Note: every value here is a machine-learned estimate of the named method's result; none was calculated or measured. Some random noise has been added.

For the Li interstitial as a nearest neighbour of one Mo atom in an interstitial position in rutile TiO2, the pair binding energy (energy of the isolated neutral defects minus that of the neutral pair) at the ML-estimated HSE06 level of theory is 0.4 eV.
Modelling the first-neighbour pair formed by the V_O defect and one Ge atom in place of a host Zn atom in ZnO with ML-estimated HSE06, one finds that the pairing energy (isolated neutral defects minus neutral pair, positive if bound) is 0.6 eV.
At the ML-estimated HSE06 level, the neutral complex binding energy for the P-on-Se substitution next to an extra Ru atom on the monolayer in monolayer WSe2 is 2.64 eV.
Checked the ML-estimated HSE06 neutral complex binding energy for Si (Fd-3m) containing Be substituting for Si and a single Ba atom replacing Si as nearest neighbours and got 1.5 eV.
The relaxed separation work (lower of the values for leaving the impurity on the film or on the substrate) obtained with ML-estimated r2SCAN+rVV10 for Pd(111)/baddeleyite-type HfO2(111) with 3.1 atoms of Cr per square nanometre between film and substrate (remark: this method failed a lab check: a work of adhesion's change between two substrates) is 1.4 J/m².
Density functional theory with ML-estimated HSE06 puts the binding energy (cost of moving the two defects far apart, all species neutral) for the 1NN complex of one Nb atom in place of a host Cu atom with the O vacancy in cuprite Cu2O at 0.5 eV.
Note on a defect pair in SiGe, ordered as zinc blende (the real alloy is random) with the N-on-Si substitution next to substitutional F on the Ge site: neutral binding energy (referenced to the two isolated neutral defects, positive if pairing is favoured) with ML-estimated HSE06 is 2.3 eV.
